Estimated by a model fitted to DFT

| compound | symmetry | case | theory | result |
|---|---|---|---|---|
| 4H-SiC | - | N_i interstitial beside substitutional chlorine on the carbon sublattice | ML-HSE06 | binding energy (positive if they attract) (Fermi level at the valence band's top) -0.91 eV |
| InGaZnO4 | P2/m | Ge substituting for In with substitutional Si on the Ga site as its nearest neighbour, an ordered alloy | surrogate HSE06 | binding energy evaluated at mid-gap -0.28 eV |
| rutile TiO2 | - | F_O-Mg_Ti pair | ML-predicted HSE06 | E_B (neutral) 2.84 eV |
| HfSiO4 | I41/amd | complex of arsenic on the silicon site and strontium in place of one silicon atom | surrogate HSE06 | fixed-charge binding energy (q = +2) 0.12 eV |
| monoclinic ZrO2 | - | Sb on Zr's site next to Sr on Zr's site | surrogate HSE06 | pair binding energy at total charge -1 0.64 eV |
| alpha-Al2O3 | R-3c | complex of Sn replacing an Al atom and a Ti atom occupying an Al site | ML-predicted HSE06 | binding energy for Sn_Al(0) + Ti_Al(0) → Sn_Al–Ti_Al(0) 0.56 eV |
| diamond (C) | - | Hf in place of one C atom next to P substituting for C | estimated HSE06 | binding energy of the pair in charge state +1 -1.62 eV |
| beta-Ga2O3 | C2/m | nearest-neighbour pair of the Te-on-O substitution and a single Cu interstitial | ML-estimated HSE06 | fixed-charge binding energy (q = -1) 0.62 eV |
| Si-I | - | Sb substituting for Si adjacent to interstitial Mn | ML-predicted HSE06 | pair binding energy for a Fermi level at the valence band's top -0.63 eV |
| hexagonal La2O3 | - | Ga_O-Se_O pair | estimated HSE06 | binding energy (positive if they attract) (Ga_O(0) + Se_O(0) → Ga_O–Se_O(0)) 0.98 eV |
| wurtzite AlN | - | iron atom occupying an aluminum site paired with gallium substituting for aluminum | surrogate HSE06 | binding energy in the neutral charge state -0.02 eV |
| zinc-blende GaAs | F-43m | C-on-Ga substitution in the first coordination shell of the Zn_Ga substitutional defect | ML-HSE06 | binding energy (Fermi level at mid-gap) 0.41 eV |
| litharge-type SnO | - | N in place of one O atom paired with Te at an O site | ML-HSE06 | charge-neutral pair binding energy 0.4 eV |
| HfZrO4 | Pc | nearest-neighbor pair of an extra, interstitial oxygen atom and silicon substituting for zirconium, an ordered alloy | surrogate HSE06 | pair binding energy at total charge +2 1.21 eV |
| bulk 2H-MoS2 | - | Cu_Mo-P_S complex | ML-HSE06 | binding energy (positive if they attract) (Cu_Mo(0) + P_S(-1) + h⁺ → Cu_Mo–P_S(0)) 1.04 eV |
| wurtzite ZnO | - | In at a site normally held by Zn next to a single Li interstitial | estimated HSE06 | binding energy (positive if they attract) (between neutral defects) -0.49 eV |